Machine-learned estimates follow: all values approximate what the named method would give, and none is a calculation or measurement. Some random noise has been added.

Method: surrogate HSE06; property: neutral-pair binding energy; structure: Hf at a site normally held by Si paired with the N_Si substitutional defect at nearest-neighbour distance in silicon; value: 1.97 eV.
In the case of the F interstitial at the interface between AuZn and Si(110) (remark: an idealized interface), the dopant segregation energy (best interface site relative to the semiconductor interior, negative if the interface is preferred) from surrogate r2SCAN is about -1.65 eV.
Estimated incremental binding energy (separate cluster and interstitial minus the combined complex, all neutral) for Ta at an interstitial site held at the vacancy-dopant cluster N4V in Ge (Fd-3m) (surrogate HSE06): 3.67 eV.
The table lists the surrogate r2SCAN+rVV10 work of adhesion (energy per area to part the interface into relaxed surfaces, leaving the impurity where the energy is lower) for the Cu(001)/MgB2(10-11) (aluminium diboride structure) interface after the addition of P at 0.38 monolayer coverage (remark: this method has passed no lab check, and failed one on pairs that react) as 2.1 J/m2.
The pairing energy (isolated neutral defects minus neutral pair, positive if bound) obtained with surrogate HSE06 for an interstitial Na atom and Pd at an interstitial site in adjacent positions in the α-Al2O3 lattice is about 1.0 eV.
For a single Br atom replacing O and a single P atom replacing O on neighbouring sites in cuprite Cu2O, we find the surrogate HSE06 pair binding strength (energy by which the neutral pair lies below its separate neutral constituents) to be 1.4 eV.
With the surrogate HSE06 functional, the incremental binding energy (separate cluster and interstitial minus the combined complex, all neutral) for silicon containing an extra Sc atom between lattice sites attached to a complex of one vacancy and four Bi on adjoining lattice sites works out to 1.0 eV.
The surrogate HSE06 functional places the pairwise binding energy for the W interstitial and a substitutional B atom in adjacent positions in the Si (Fd-3m) lattice (remark: all defects neutral) at 1.5 eV.
If you need the binding energy (cost of moving the two defects far apart, all species neutral) for the first-neighbour pair formed by interstitial Li and Na on the Ga sublattice in zinc-blende GaP, surrogate HSE06 gives 2.75 eV.
For a system consisting of an interface holding B at 2.2 atoms per nm² between Pt(111) and HfO2(101) (tetragonal zirconia structure) (remark: not checked against measurements), the surrogate r2SCAN relaxed work of separation is 1.4 J/m².
The pair binding strength (energy by which the neutral pair lies below its separate neutral constituents) for interstitial Ti in the first coordination shell of one Mo atom in an interstitial position in SiC (F-43m), according to surrogate HSE06, is about 2.5 eV.
The surrogate r2SCAN result for the work of separation of an interface holding N at 3/4 monolayer coverage between La(111) and TaB(111) (CrB structure) (remark: not checked against measurements) is about 2.61 J/m2.
For reference, the surrogate r2SCAN segregation energy (dopant energy at the best interface site minus that inside the semiconductor) for substitutional Ga on the Si site at the TiSi2/SiGe(110) interface (remark: an idealized interface) is about -0.31 eV.
